Estimates for ideal, clean interfaces

cubic TaN(100)/bcc Li(100) junction by ML-r2SCAN+rVV10 -> interfacial work of separation 1.62 J m-2